ML estimates for known or invented materials.

At the ML-RPBE level, the (001) surface of Pd5Ag7 in C2/m, monoclinic shows an oxygen adsorption energy calculated with the RPBE functional of 1.86 eV.

At the ML-r2SCAN level, the (010) surface of ScRu6Ga5 in Cmmm, orthorhombic shows a meta-GGA (r2SCAN) adsorption energy for *H of -0.69 eV.

According to an ML model of the study of adsorption in HSE06 (starting from r²SCAN+rVV10's structures), the (001) surface of ZrGeTe3 in Pnma has an energy of adsorption of CO from the Heyd–Scuseria–Ernzerhof (HSE06) functional of -0.08 eV.

At the ML-RPBE level, the (10-1) surface of Sr2MgIn2 in C2/m shows a carbon adsorption energy calculated with the RPBE functional of 3.21 eV.

According to ML-r2SCAN, the (100) surface of Y3Ni2PtRh2 in Pmmn, orthorhombic has a DFT-r2SCAN CO adsorption energy of -2.54 eV.

According to ML-RPBE, the (130) surface of BaYAgS3 in Cmcm, orthorhombic has an oxygen adsorption energy calculated with the RPBE functional of 1.55 eV.

According to ML-RPBE, the (111) surface of RuSiCd6 in Fm-3m has a RPBE-calculated adsorption energy E_ads for OH of -0.26 eV.

At the ML-r2SCAN level, the (100) surface of Ni5RhSe8 in F-43m shows a DFT-r2SCAN HCOO adsorption energy of -0.68 eV.